{"formula": "CoMn2GeO6", "sg": "Pna21", "xc": "ML-r²SCAN+U", "modulus of elasticity [GPa]": 181}